Source of all values: a machine-learned model estimating the named method's output, not calculations or measurements. Some random noise has been added.

In the case of a pair of adjacent defects in SiGe (F-43m) comprising the O-on-Ge substitution and one Nb atom in an interstitial position (remark: all defects neutral), the pair binding energy from estimated HSE06 is 2.3 eV.
The segregation energy (negative when the best interface site is more stable than a site inside the semiconductor) obtained with estimated r2SCAN for a single Ni interstitial at the interface of Ba on SiGe(110) (remark: an idealized interface) is -1.3 eV.
Based on estimated r2SCAN+rVV10, the relaxed work of separation for W(110) deposited over 12.1 atoms of Cl per square nanometre on Hf-ended orthorhombic perovskite-type SrHfO3(101) (remark: this method failed a lab check: a work of adhesion's change between two substrates) is estimated at 0.79 J/m².
At the estimated r2SCAN level, the segregation energy (dopant energy at the best interface site minus that inside the semiconductor) for interstitial O where HfN meets Si(110) (remark: an idealized interface) is -1.2 eV.
As for the nearest-neighbour configuration of substitutional Nb on the Mo site and the W interstitial in bulk 2H-MoS2, the complex binding energy (sum of the two neutral formation energies minus that of the neutral pair) with estimated HSE06 comes out at 1.2 eV.
[estimated HSE06] The neutral-interstitial binding energy for one Hf atom in an interstitial position attached to a dopant-vacancy complex of composition N4V in silicon is 1.4 eV.
Result for the Sn(100)/fluorite-type CeO2(111) junction incorporating Cr at a dose of 7.9e14 cm^-2 (remark: not checked against measurements), estimated r2SCAN level, relaxed separation work: about 1.5 J/m².
Property: work of separation; system: Pd(111) bonded to HfO2(210) (polar orthorhombic hafnia structure) with 3/4 ML of B in between (remark: this method failed a lab check: a work of adhesion's change between two substrates); estimated r2SCAN+rVV10 value: 1.92 J/m2.
Estimated HSE06 puts the binding energy (neutral pair relative to its separate neutral parts, positive if bound) for an interstitial Au atom and Cu on the Si sublattice on neighbouring sites in SiGe, ordered as zinc blende (the real alloy is random) at 1.7 eV.
In estimated r2SCAN+rVV10, the work of adhesion (energy per area to part the interface into relaxed surfaces, leaving the impurity where the energy is lower) associated with Au(001) on CuAl2-type W2B(101) with an amount of H equivalent to 0.85 ML trapped beneath the film (remark: this method has passed no lab check, and failed one on pairs that react) is about 1.6 J/m2.
Q: What is the estimated r2SCAN+rVV10 relaxed interfacial work of separation for the Rh(111)-on-Sr-ended SrHfO3(101) (orthorhombic perovskite structure) interface carrying 3.0e14 Cr atoms per square centimetre (remark: this method failed a lab check: a work of adhesion's change between two substrates)? A: 2.02 J/m².
Next is interstitial vanadium immediately neighbouring substitutional Cl on the Ge site in Ge, where estimated HSE06 puts the pair stabilization energy (energy saved by combining two neutral defects into a neutral complex) at 2.3 eV.
We report the estimated HSE06 pair dissociation energy (energy needed to split the neutral pair into isolated neutral defects) for a complex of one Bi atom in place of a host Ga atom and the Ta_i defect at nearest-neighbour separation in Ga2O3 as about 1.0 eV.
If you need the relaxed separation work (lower of the values for leaving the impurity on the film or on the substrate) for the AgMg(110)/rhombohedral MoB2-type MoB2(10-14) boundary decorated with 4.3 atoms/nm² of H (remark: this method has passed no lab check, and failed one on pairs that react), estimated r2SCAN+rVV10 gives about 2.0 J/m².
Using estimated r2SCAN, we find that the segregation energy for an interstitial Na atom at the boundary between Ge(001) and a film of C49-TiSi2 (remark: an idealized interface) is -1.6 eV.
